ML estimates for materials that may not exist (not first-principles results):

[ML-r2SCAN+rVV10] a-Si:H (93 at.% Si and 7 at.% H, density 2.243 g/cm³) (remark: a learned potential made the glass): per-atom formation energy = 0.27 eV atom⁻¹
[ML-RPBE] (001) NbCrIr surface [Amm2]: adsorption energy of atomic hydrogen at the GGA-RPBE level = -0.77 eV
[ML-r2SCAN+D3] a-GeTeSe (atomic ratio Ge:Te:Se = 27:52:21) (remark: a learned potential made the glass): estimated band gap (tail states excluded) = 1.07 eV
[ML-r2SCAN+rVV10] monolayer SnS in contact with Al(111): unrelaxed separation energy per unit area = 0.54 J/m^2
[ML-DFT (r2SCAN)] (10-11) barium antimonate surface [P-31m], from the bulk band edges: ionization potential (IP) = 7.73 eV
[ML-DFT (PBEsol)] YZr₃S₄ [Cmmm]: ρ(300 K) = 39.7 μΩ cm
[ML-r2SCAN+rVV10 with HSE06 band edges] P6₃/mmc MoS₂(0001) covered by R-3m AgScO₂(01-12): valence band offset (film relative to the substrate) = -0.37 eV
[ML-r2SCAN+rVV10] Rb2Zn5As4 [Cmcm]: κL (avg., isotopically pure, 300 K, r2SCAN-BTE) = 1.62 W/mK
[ML-DFT (r2SCAN)] crystalline ZrN electrode on a-HfSiO₄, with 2 interfacial O atoms per nm² (remark: a learned potential made the glass): unrelaxed interfacial separation energy per unit area = 2.62 J/m^2
[ML-DFT (r2SCAN)] Sr3SiO5 [P4/nmm], (001) surface, from the bulk band edges: ionization potential (IP) = 2.73 eV
[ML-r2SCAN+rVV10] a-SiN₀.₄₄₉ (density 2.397 g/cm³) (remark: a learned potential made the glass): per-atom formation energy = -0.38 eV atom⁻¹
[ML-DFT (r2SCAN)] (10-11) W₂RuC surface [P-6m2]: surface energy γ = 3.16 J/m^2
[ML-DFT (r2SCAN)] V5RhGa2 [P-4m2], (114) surface: WF = 4.26 eV
[ML-r2SCAN+rVV10 with HSE06 band edges] Pnnm PtO2(010) on P21/c TaON(100): valence band offset (film relative to the substrate) = 0.40 eV
[ML-DFT (r2SCAN)] Ti₆RhSb [Amm2]: shear modulus μ = 49 GPa
[ML-DFT (r2SCAN)] Mg6PdAg3 [P21/m]: estimated bandgap energy = 0.00 eV
[ML-r2SCAN+rVV10] Si-terminated Mo₃Si(110) with a Ca(111) overlayer (remark: this method failed a lab check): work of separation W_sep = 2.18 J/m^2
[ML-DFT (r2SCAN)] Y₃RhZn₈ [R3m]: estimated bandgap energy = 0.00 eV
[ML-r2SCAN with hybrid band edges] a-Nb₂O₅ on a Si substrate (remark: a learned potential made the glass; this method failed a lab check): conduction band offset (insulator relative to the semiconductor) = 0.17 eV
[ML-DFT (r2SCAN)] Cu₃NbSe₂Te₂ [Cmm2] (remark: without LO-TO splitting): highest Γ-point phonon frequency = 304 cm⁻¹
[ML-hybrid DFT (HSE06)] a-Al₁₈.₇Si₁₄Ta₃.₂O₆₄.₁ (remark: a learned potential made the glass): estimated E_gap (incl. tail states) = 5.30 eV
[ML-r2SCAN+rVV10] a-Hf–Zr–Bi–O–N (13.3 at.% Hf, 13 at.% Zr, 9.7 at.% Bi, 57.6 at.% O and 6.4 at.% N) (remark: a learned potential made the glass): modulus of elasticity in tension = 111 GPa
[ML-r2SCAN+rVV10] a-InGeSe (atomic ratio In:Ge:Se = 17:38:45) (remark: a learned potential made the glass): per-atom formation energy = -0.22 eV atom⁻¹
[ML-DFT (r2SCAN)] (-112) Ba₂La₂ZnSn₃O₁₂ surface [P1]: surface energy γ = 1.21 J/m^2
[ML-DFT (r2SCAN)] GaPd2Si2 [P4/nmm]: Drude plasma energy ħΩ_p = 5.63 eV
[ML-r2SCAN+rVV10] CuAu(101) on S-ended Ti2SC(0001) (211 MAX structure) (remark: this method failed a lab check): work of separation W_sep = 1.58 J/m^2
[ML-DFT (r2SCAN)] amorphous Al49Nb31Ba20 oxide (remark: a learned potential made the glass): static dielectric constant ε0 = 12.3
[ML-DFT (r2SCAN)] Pd14SiSn [P4/mmm]: compression modulus = 181 GPa
[ML-r2SCAN+rVV10 with HSE06 band edges] CuAu(101) on ThO2(111) (fluorite structure): n-type barrier height = 2.87 eV
[ML-hybrid DFT (HSE06)] InH23C24O7 [Cmc21]: estimated bandgap energy = 3.84 eV
[ML-DFT (r2SCAN)] α-chromium, V at infinite dilution: heat of solution ΔH_sol from the pure element = 0.17 eV
[ML-r2SCAN+rVV10] KNd(CO3)2 [Pc] (remark: 4f levels left out): estimated bandgap energy = 5.14 eV